Approximate values from a learned model for possibly hypothetical materials (not simulated directly).

Within ML-r²SCAN+rVV10, the (001) surface of As6 Co1 Fe2 Ti6 Zr1 [P-1] is found to have a tensile surface stress averaged over directions of 0.78 N/m.

Within ML-r2SCAN, the (101) surface of Au1 Ca1 [Pnma] is found to have a tensile surface stress averaged over directions of 0.57 N/m.

The (010) surface of Cd1 Hg1 Te2 [Pmc21] was studied in ML-r²SCAN+rVV10, where its tensile surface stress averaged over directions equals 0.31 N/m.

Within ML-r2SCAN, the (201) surface of In1 Pd2 Tb2 [P4/mbm] is found to have a tensile surface stress averaged over directions of 0.89 N/m.

The (10-10) surface of La3IrSiS7 [P63] was studied in ML-r2SCAN, where its tensile surface stress averaged over directions equals 0.76 N/m.

Within ML-r²SCAN+U, the (211) surface of Cu6 Dy1 K1 O8 [Pm-3] is found to have a tensile surface stress averaged over directions of 0.75 N/m.

The (001) surface of Pt2 Y1 [I4/mmm] was studied in ML-r2SCAN, where its tensile surface stress averaged over directions equals 1.07 N/m.

Within ML-r2SCAN, the (211) surface of USiSe [I4/mmm] is found to have a tensile surface stress averaged over directions of 1.03 N/m.

The (11-20) surface of Hg1 Rb6 Se4 [P63mc] was studied in ML-r²SCAN+rVV10, where its tensile surface stress averaged over directions equals 0.09 N/m.

Within ML-r2SCAN, the (010) surface of anticotunnite Mg2Si is found to have a tensile surface stress averaged over directions of 0.14 N/m.

The (010) surface of Al15 Ir7 Ti8 [Imm2] was studied in ML-r2SCAN, where its tensile surface stress averaged over directions equals 2.17 N/m.

Within ML-r2SCAN, the (0001) surface of Rb1 S2 Sn1 [R-3m] is found to have a tensile surface stress averaged over directions of 0.37 N/m.

The (010) surface of Ac1 Li1 O2 [Pna21] was studied in ML-r2SCAN, where its tensile surface stress averaged over directions equals 0.21 N/m.

The (103) surface of Ba1 Co2 P2 [I4/mmm] was studied in ML-r2SCAN, where its tensile surface stress averaged over directions equals 0.32 N/m.

The (20-1) surface of Cl10 Eu1 Hg6 Na1 S6 Sn3 [C2/c] was studied in ML-r²SCAN+rVV10, where its tensile surface stress averaged over directions equals 0.16 N/m.

The (111) surface of Hg6 In1 O8 [Fm-3m] was studied in ML-r2SCAN, where its tensile surface stress averaged over directions equals 0.65 N/m.

Within ML-r2SCAN, the (312) surface of AgV4O8 [I4/m] is found to have a tensile surface stress averaged over directions of 0.53 N/m.

The (0001) surface of Bi1 Ga1 O6 Te1 [P312] was studied in ML-r2SCAN, where its tensile surface stress averaged over directions equals -0.25 N/m.

The (310) surface of AcGaO3 [Pm-3m] was studied in ML-r2SCAN, where its tensile surface stress averaged over directions equals 0.52 N/m.

Within ML-r2SCAN, the (100) surface of SeV2C [Cmcm] is found to have a tensile surface stress averaged over directions of 0.77 N/m.

The (010) surface of Ag2 Mn1 S4 Si1 [Pmn21] was studied in ML-r2SCAN, where its tensile surface stress averaged over directions equals 0.16 N/m.

The (0001) surface of Au2 Ba1 In2 Sr1 [P-3m1] was studied in ML-r2SCAN, where its tensile surface stress averaged over directions equals 0.11 N/m.

The (100) surface of Cd3 Rh1 [Pm-3m] was studied in ML-r2SCAN, where its tensile surface stress averaged over directions equals 0.91 N/m.

The (301) surface of Ge1 Zn8 [I4/mmm] was studied in ML-r2SCAN, where its tensile surface stress averaged over directions equals 2.10 N/m.

Within ML-r2SCAN, the (01-12) surface of HfMg2Ni9 [R-3m] is found to have a tensile surface stress averaged over directions of 1.56 N/m.

The (10-11) surface of Tl3F4 [P63/m] was studied in ML-r2SCAN, where its tensile surface stress averaged over directions equals 0.11 N/m.

Within ML-r²SCAN+U, the (010) surface of C5H9EuN2O8 [C2221] is found to have a tensile surface stress averaged over directions of 0.16 N/m.

The (11-20) surface of Ba3CdNb2O9 [P-3m1] was studied in ML-r²SCAN+U, where its tensile surface stress averaged over directions equals 0.37 N/m.

The (10-1) surface of Ba2 Cu2 Nb1 S5 [C2/m] was studied in ML-r2SCAN, where its tensile surface stress averaged over directions equals 0.30 N/m.

The (010) surface of N3 Ta1 Th1 [Pmn21] was studied in ML-r2SCAN, where its tensile surface stress averaged over directions equals 1.09 N/m.

The (111) surface of NpAs [Fm-3m] was studied in ML-r2SCAN, where its tensile surface stress averaged over directions equals -0.31 N/m.

Within ML-r2SCAN, the (10-10) surface of Nd3NiInS7 [P63] is found to have a tensile surface stress averaged over directions of 0.49 N/m.